At the ML-r2SCAN+rVV10 shifted to the HSE06 gap level, C17H13GaN3O6 (space group C2) shows a Abbe number of 19.4. At the ML-r²SCAN level, V2Ni8Si (space group C2/m) shows a largest spin moment within a sphere of 0.49 μB.